Crystal & Space group & Case & Method & VBM depth below vacuum [eV] \\
\hline
(111)-oriented monoclinic lanthanum dititanate surface & #12 & from the bulk band edges & ML-r2SCAN & 6.2 \\
(21-30)-oriented hexagonal gallium nitride surface & #186 & from the bulk band edges & ML-r2SCAN & 6.0 \\